A machine-learned model estimated all of the following values to approximate the stated functional; they are not calculations or measurements. Some random noise has been added.

Note that the ML-estimated r2SCAN+rVV10 relaxed interfacial work of separation for the Cu(111)-on-B-ended aluminium diboride-type ZrB2(0001) interface carrying Cr at a coverage of 0.58 ML (remark: this method has passed no lab check, and failed one on pairs that react) is 4.34 J/m2.
The ML-estimated r2SCAN+rVV10 functional places the relaxed work of separation for the Ni(111)/LaOBr(001) (matlockite structure) interface with a sheet density of 7.0e14 S atoms per cm² (remark: this method failed a lab check: a work of adhesion's change between two substrates) at 0.52 J/m².
For Rh(111) on LiNbO3(11-20) (lithium niobate structure) with 12.2 O atoms per square nanometre trapped beneath the film (remark: not checked against measurements), we find the ML-estimated r2SCAN relaxed work of separation to be 0.08 J/m2.
Checked the ML-estimated r2SCAN work of adhesion (energy per area to part the interface into relaxed surfaces, leaving the impurity where the energy is lower) for Au(111) bonded to FeSi-type RhSi(001) with 5.5e14 atoms/cm² of B in between (remark: not checked against measurements) and got 1.64 J/m2.
The short answer is that the ML-estimated r2SCAN film-substrate work of separation (including relaxation, with the impurity remaining on the surface where it is more stable) for Ir(111) deposited over C at 0.19 monolayer coverage on ZnO(10-10) (wurtzite structure) (remark: not checked against measurements) is 1.3 J/m2.
With ML-estimated r2SCAN, the relaxed separation work (lower of the values for leaving the impurity on the film or on the substrate) for Ir(111) on delafossite-type PtCoO2(01-12) with Cl impurities at 1.2e15 cm⁻² between them (remark: not checked against measurements) is 0.8 J/m2.
Density functional theory with ML-estimated r2SCAN puts the relaxed work of separation for the Al(111)/B-ended HfB2(0001) (aluminium diboride structure) interface after the addition of 13.5 Al atoms per square nanometre (remark: not checked against measurements) at 1.7 J/m2.
The interfacial work of separation (both surfaces relaxed, impurity retained by the one that binds it more strongly) obtained with ML-estimated r2SCAN for a film of Ga(010) on Al2O3(01-12) (corundum structure) with 3/4 ML of F at the interface (remark: not checked against measurements) is 1.2 J/m².
According to ML-estimated r2SCAN, the relaxed interfacial work of separation for the Sn(100)/δ-MoN-type MoN(0001) boundary decorated with a sheet density of 7.0e14 N atoms per cm² (remark: not checked against measurements) equals 0.6 J/m².
The work of separation after relaxation for a layer of TiN(001) on a substrate of BaO-ended cubic perovskite-type BaTiO3(001) with 5.0 atoms of Mg per square nanometre sandwiched between them (remark: this method failed a lab check: a work of adhesion's change between two substrates), according to ML-estimated r2SCAN+rVV10, is about 0.9 J/m².
